- interface between ZrVSi and Si(100): ML-r2SCAN with HSE06 band edges (remark: this method failed a lab check) E_c − E_F at the interface 0.30 eV
- BaRbO₃ (C2/m), (131) face, from the bulk band edges: ML-HSE06 ionization potential (IP) 4.15 eV
- Zr₃₅Ti₂Ge₃Sb₂₁N₇ (P1), (011̄) face: ML-r²SCAN work function 3.85 eV
- Pb₃InN (Pm3̄m), (111) face: ML-PBEsol work function 3.92 eV
- Na₂₄Ca₁₄La₇Pd₁₅Pt₁₂ (P3̄m1): ML-r²SCAN bulk modulus 36.5 GPa
- Ni (Fm-3m), dilute Si solute: ML-r²SCAN impurity solution energy relative to its pure element -1.53 eV
- LaHf6ThO4S4 (P2/m): ML-r²SCAN estimated bandgap 0.00 eV
- elemental tin (Sn) (I4₁/amd), Zr at infinite dilution: ML-r²SCAN impurity solution energy relative to its pure element 0.24 eV
- orthorhombic Pd₂B(101)/corundum-type Mg₄Nb₂O₉(0001) interface: ML-r2SCAN+rVV10 with HSE06 band edges (remark: this method failed a lab check) E_c − E_F at the interface 2.67 eV
- BaMgTe₂O₇ (Ama2), C_O center: ML-HSE06 (remark: further charges may be stable) trap level E_t − E_v (0/1-) 3.04 eV
- RaZr₂Cu₂S₃O₅ (R3): ML-PBE0 estimated bandgap 2.66 eV
- Na₃MgAgWO₆ (C2): ML-r2SCAN+rVV10 estimated bandgap 2.31 eV
- Ni(111) on AlF3(11−20) (rhombohedral trifluoride structure): ML-r2SCAN+rVV10 (remark: this method failed a lab check) work of separation 0.32 J/m^2
- SrCaInAsGe (Cmc2₁): ML-HSE06 high-frequency dielectric constant 12.2
- Na₂Zr₇N₁₀ (P2₁/m): ML-r²SCAN formation energy from the elements -1.63 eV per atom
- melt-quenched amorphous InGeSe (atomic ratio In:Ge:Se = 10:47:43): ML-r²SCAN (remark: a learned potential made the glass) dielectric constant κ (static) 24.2
- OsSeSn (Pbca): ML-r2SCAN+rVV10 bulk modulus 140 GPa
- ML PtS₂ on a TaC(100) electrode: ML-r2SCAN+rVV10 energy per unit area to separate the interface into unrelaxed slabs 1.27 J/m^2
- melt-quenched amorphous Si₃₂.₇Mg₁O₆₆.₃: an ML model of a learned potential mass per unit volume 2.19 g/cm^3
- cubic BN(110) covered by fcc Ni(110): ML-r2SCAN+rVV10 (remark: this method failed a lab check) work of separation 2.23 J/m^2
- Ti11Co4In9 (Cmmm): ML-r²SCAN bulk modulus 111 GPa
- Ru₂NbIn (P4/mmm): ML-HSE06 estimated bandgap 0.00 eV
- Sr5Ca3Ge4 (Pm): ML-LAK formation energy from the elements -0.65 eV per atom
- SrLu2O4 (Pnma), at 300 K: ML-r²SCAN k_L (no isotope scattering) 6.0 W m-1 K-1